Values estimated by a neural network for materials that may not exist

According to ML-r2SCAN+U, HfMn2SrO6 (space group #146) has a CBM effective mass of 1.36 m_e. At the ML-r2SCAN level, Fe9Mo2Zr (20-25) (space group #166) shows a workfunction of 4.07 eV. At the ML-r2SCAN level, La2AgAlB9 (space group I4/mmm) shows a bulk modulus B of 148 GPa. At the ML-r2SCAN level, Ga6Mn6Sc (space group #71) shows an orientation-averaged linear expansion coefficient α(300 K) of 16.3 10⁻⁶/K.